Estimated by a model fitted to DFT

| formula | symmetry | system | theory | remark | result |
|---|---|---|---|---|---|
| beta-Ga2O3 | C2/m | Al_Ga-N_O complex | ML-HSE06 | shallow levels aren't counted | position of the +1/0 level above the VBM 1.67 eV |
| monoclinic HfO2 | - | Cr at an interstitial site as a nearest neighbour of one F atom in an interstitial position | surrogate HSE06 | - | binding energy (positive if they attract) (Cr_i(-1) + F_i(-1) → Cr_i–F_i(-2)) 0.11 eV |
| 4H-SiC | - | one Te atom in place of a host C atom adjacent to interstitial Ni | estimated HSE06 | - | complex binding energy with E_F at mid-gap 0.27 eV |
| monoclinic ZrO2 | P21/c | C_O substitution next to a missing Zr atom | estimated HSE06 | - | neutral complex dissociation energy 9.08 eV |
| wurtzite AlN | - | complex of substitutional Sc on the Al sublattice and substitutional Sn on the Al sublattice | estimated HSE06 | - | binding energy with the Fermi level at the conduction band's bottom 0.31 eV |
| α-Al2O3 | - | tantalum substituting for aluminum beside lanthanum at an aluminum site | ML-predicted HSE06 | shallow levels aren't counted | -2/-3 level relative to the VBM 7.97 eV |
| BN | F-43m | nearest-neighbor pair of a Mn atom occupying a B site and Ca at a B site | surrogate HSE06 | - | neutral complex dissociation energy 2.1 eV |
| diamond cubic Si | Fd-3m | interstitial Fe atom next to a single F interstitial | ML-estimated HSE06 | - | binding energy associated with F_i(+1) + Fe_i(+1) → F_i–Fe_i(+2) -0.18 eV |